# Learned estimates of DFT results for possibly hypothetical materials (not first-principles results)

ML-r2SCAN+rVV10 run on BaBi2S4 in Pnma (remark: without LO-TO splitting) finished: highest zone-center phonon = 297 cm-1